Machine-learning estimates, not calculations

ML-HSE06 gives a Si substitutional complexed with the Co interstitial (Si_C–Co_i) in carbon (Fd-3m) (remark: shallow levels aren't counted) an acceptor ionization energy (1−/0) of 4.42 eV. estimated HSE06 predicts that Zr on B's site next to interstitial H in BN (F-43m) has a binding energy Eb (isolated defects minus complex) for Zr_B⁰ + H_i¹⁻ ⇌ (Zr_B-H_i)¹⁻ of 1.54 eV. ML-HSE06 predicts that a B substitutional on Ga complexed with the H interstitial (B_Ga–H_i) in β-gallium oxide (C2/m) has a binding energy Eb (isolated defects minus complex) for EF at the CBM of 0.57 eV. estimated HSE06 gives a Nb substitutional on Zr complexed with a W substitutional on Zr (Nb_Zr–W_Zr) in m-zirconia a binding energy Eb (isolated defects minus complex) for Nb_Zr¹⁻ + W_Zr⁰ ⇌ (Nb_Zr-W_Zr)¹⁻ of 0.1 eV. estimated HSE06 gives interstitial vanadium diffusion in 4H-silicon carbide (1+ charge state) a migration barrier of 3.01 eV. estimated HSE06 gives Re on Hf's site next to W on Hf's site in monoclinic HfO2 (P21/c) (remark: shallow levels aren't counted) a (2−/1−) defect level above the top of the valence band of 4.98 eV. estimated HSE06 predicts that P on Ge's site next to Sb on Ge's site in rutile GeO2 (P42/mnm) (remark: shallow levels aren't counted) has a (0/2+) defect level above the top of the valence band of 3.18 eV. ML-HSE06 gives Zn on Ge's site next to interstitial O in diamond-cubic Ge (Fd-3m) a binding energy Eb (isolated defects minus complex) for EF at the CBM of 0.03 eV. ML-predicted HSE06 gives the Cr interstitial complexed with the O interstitial (Cr_i–O_i) in wurtzite aluminum nitride (P6_3mc) a binding energy Eb (isolated defects minus complex) for Cr_i¹⁺ + O_i¹⁻ ⇌ (Cr_i-O_i)⁰ of 2.53 eV. ML-estimated HSE06 predicts that an As substitutional on Si complexed with the Na interstitial (As_Si–Na_i) in alpha-quartz silica (P3_221) has a binding energy Eb (isolated defects minus complex) for EF at midgap of 0.65 eV. ML-predicted r²SCAN gives Br migration by the interstitial mechanism in BeO (P63mc) (wurtzite, charge +1) a migration barrier of 1.67 eV. ML-HSE06 predicts that the C interstitial complexed with the H interstitial (C_i–H_i) in molybdenite (molybdenum disulfide) (P6_3/mmc) has a binding energy Eb (isolated defects minus complex) for C_i⁰ + H_i⁰ ⇌ (C_i-H_i)⁰ of 2.17 eV. ML-HSE06 gives a Nb substitutional on Al complexed with a Se substitutional on O (Nb_Al–Se_O) in θ-alumina a binding energy Eb (isolated defects minus complex) for neutral pair from neutral constituents of 0.53 eV. ML-predicted HSE06 gives Ge on La's site next to N on O's site in hexagonal La2O3 (P-3m1) a binding energy Eb (isolated defects minus complex) for EF at the CBM of 0 eV. ML-predicted HSE06 predicts that an Ag substitutional on Ge complexed with the Cr interstitial (Ag_Ge–Cr_i) in zinc blende Si0.5Ge0.5 (modeled as an ordered alloy) has a binding energy Eb (isolated defects minus complex) for EF at the CBM of 1.18 eV. ML-HSE06 gives Na on Ga's site next to a vacancy of Ga in wurtzite GaN (P63mc) (remark: shallow levels aren't counted) a donor ionization energy (0/1+) of 2.3 eV. ML-predicted r²SCAN predicts that interstitial B (B_i) diffusion in rhombohedral yttrium oxyfluoride (1+ charge state) has a migration barrier of 1 eV. surrogate HSE06 gives a Na substitutional on In complexed with a Si substitutional on In (Na_In–Si_In) in ZB indium phosphide a binding energy Eb (isolated defects minus complex) for neutral pair from neutral constituents of 1.77 eV. ML-HSE06 gives Ge on Mg's site next to Ti on Mg's site in MgO (Fm-3m) (remark: shallow levels aren't counted) a (1+/3+) defect level above the top of the valence band of 3.77 eV. ML-predicted HSE06 predicts that an Ag substitutional complexed with a Ge substitutional (Ag_Si–Ge_Si) in diamond cubic silicon (Fd-3m) (remark: shallow levels aren't counted) has an acceptor ionization energy (1−/0) of 0.79 eV. ML-estimated r²SCAN predicts that interstitial C (C_i) diffusion in garnet YAG (neutral charge state) has a migration barrier of 1.43 eV. ML-estimated HSE06 predicts that C on Sr's site next to Sc on Sr's site in tetragonal SrTiO3 (I4/mcm) (remark: shallow levels aren't counted) has a (3+/4+) defect level above the top of the valence band of 0.34 eV. estimated HSE06 gives Ga on Zn's site next to interstitial F in wurtzite ZnO (P63mc) a binding energy Eb (isolated defects minus complex) for EF at the CBM of 0.64 eV. ML-HSE06 gives a Ga substitutional on N complexed with the Li interstitial (Ga_N–Li_i) in sinoite (disilicon dinitride oxide) (remark: shallow levels aren't counted) a (0/1+) defect level above the top of the valence band of 3.03 eV. ML-estimated HSE06 gives the Be interstitial complexed with the Mn interstitial (Be_i–Mn_i) in cubic scandium oxide (Ia-3) (remark: shallow levels aren't counted) a (2+/3+) defect level above the top of the valence band of 3.3 eV. ML-predicted HSE06 predicts that a Mn substitutional on Ga complexed with the vanadium interstitial in cubic gallium arsenide (remark: shallow levels aren't counted) has a (0/1+) defect level above the top of the valence band of 0.77 eV. ML-estimated HSE06 gives W on Hf's site next to a vacancy of O in HfZrO4 (Pc) (an ordered alloy) (remark: shallow levels aren't counted) a (1+/2+) defect level above the top of the valence band of 3.49 eV. surrogate HSE06 predicts that Al on Si's site next to Mn on Si's site in beta-Si3N4 (P63/m) has a binding energy Eb (isolated defects minus complex) for Al_Si¹⁻ + Mn_Si¹⁻ ⇌ (Al_Si-Mn_Si)²⁻ of -0.52 eV. ML-estimated r²SCAN predicts that interstitial Mo (Mo_i) diffusion in zinc blende gallium phosphide (neutral charge state) has a migration barrier of 1.2 eV.